Crystal  Symmetry  Case  Functional  Remark  Defect formation energy of the -1 charge state for EF at the valence band edge [eV]
NaAl3As2Se2  P-4m2, #115  Te_As, in the growth that favours it most  ML-r2SCAN with HSE06 band edges  further charges may be stable  3.81
CdSiAsP  I212121, #24  Te_P, in the growth that favours it most  ML-r2SCAN with HSE06 band edges  further charges may be stable  3.66
barium zinc pyrophosphate  P-1, #2  Cl_O, in the growth that favours it most  ML-r2SCAN with HSE06 band edges  further charges may be stable  7.43
ZrTaVIr3Sn2Bi  Cm  Bi vacancy, in the growth that favours it most  ML-r2SCAN with HSE06 band edges  further charges may be stable  4.55
Sr4GeN4  C2/c, #15  N_Ge, in the growth that favours it most  ML-r2SCAN with HSE06 band edges  further charges may be stable  5.28
Bi2OS2  P21/c, #14  V_Bi, in the growth that favours it most  ML-r2SCAN+rVV10 with HSE06 band edges  further charges may be stable  3.17
BGa3P4  P-43m  Be on B's site, in the growth that favours it most  ML-r2SCAN with HSE06 band edges  further charges may be stable  0.85
molybdenum diselenide  R3m, #160  Nb_Mo, in the growth that favours it most  ML-r2SCAN+rVV10 with HSE06 band edges  further charges may be stable  0.28